Surrogate-model predictions

## orthorhombic HfO2 (Pca21), vacancy–rhenium complex (V_Hf–Re_Hf)
ML-HSE06 results
remark: shallow levels aren't counted
(2+/1+) charge transition level above the VBM: 1.31 eV

## cubic Sc2O3 (Ia-3), F on O's site next to Nb on Sc's site
ML-predicted HSE06 results
complex binding energy for (F_O–Nb_Sc)²⁺ from F_O¹⁺ + Nb_Sc¹⁺ (positive means attraction): -0.23 eV

## α-Al2O3 (R-3c), titanium–tantalum complex (Ti_Al–Ta_Al)
ML-HSE06 results
complex binding energy for Fermi energy at the valence band edge (positive means attraction): -0.78 eV

## orthorhombic YF3, interstitial germanium diffusion, q = +4
ML-predicted HSE06 results
migration barrier: 2.09 eV

## hexagonal GeO2, tungsten–carbon complex (W_Ge–C_O)
ML-HSE06 results
complex binding energy for (C_O–W_Ge)⁴⁺ from C_O²⁺ + W_Ge²⁺ (positive means attraction): -1.71 eV

## 4H-SiC, magnesium–fluorine complex (Mg_Si–F_C)
ML-predicted HSE06 results
complex binding energy for Fermi energy at mid-gap (positive means attraction): 3.4 eV

## HfZrO4 (Pc), Na on Hf's site next to Y on Hf's site, an ordered alloy
ML-estimated HSE06 results
complex binding energy for neutral pair from neutral constituents (positive means attraction): 0.78 eV

## zinc-blende GaSb, interstitial titanium diffusion, q = +4
ML-estimated HSE06 results
migration barrier: 1.5 eV

## zinc-blende AlAs (F-43m), zirconium–nitrogen complex (Zr_Al–N_As)
surrogate HSE06 results
remark: shallow levels aren't counted
(0/1-) charge transition level above the VBM: 1.84 eV

## C-type Y2O3, germanium–arsenic complex (Ge_Y–As_O)
surrogate HSE06 results
remark: shallow levels aren't counted
(2-/3-) charge transition level above the VBM: 5.51 eV

## low quartz (SiO2), potassium–beryllium complex (K_i–Be_Si)
ML-predicted HSE06 results
complex binding energy for Fermi energy at the valence band edge (positive means attraction): 0.83 eV

## wurtzite GaN (P63mc), P on Ga's site next to interstitial Ga
ML-estimated HSE06 results
complex binding energy for Fermi energy at the conduction band edge (positive means attraction): 2.42 eV

## zinc-blende InP, rhenium–cadmium complex (Re_In–Cd_In)
ML-HSE06 results
complex binding energy for (Cd_In–Re_In)¹⁻ from Cd_In¹⁻ + Re_In⁰ (positive means attraction): 0.06 eV

## beta-Ga2O3 (C2/m), interstitial Ga next to interstitial Li
ML-HSE06 results
complex binding energy for (Ga_i–Li_i)⁰ from Ga_i¹⁺ + Li_i¹⁺ + 2 e⁻ (positive means attraction): -0.02 eV

## cuprite (Cu2O), hydrogen–iron complex (H_i–Fe_Cu)
ML-estimated HSE06 results
complex binding energy for (Fe_Cu–H_i)⁰ from Fe_Cu⁰ + H_i⁰ (positive means attraction): 0.84 eV

## zinc-blende Si0.5Ge0.5 (F-43m), nickel–aluminum complex (Ni_i–Al_Ge), ordered arrangement of the alloy atoms
ML-predicted HSE06 results
complex binding energy for (Al_Ge–Ni_i)¹⁻ from Al_Ge¹⁻ + Ni_i⁰ (positive means attraction): 0.23 eV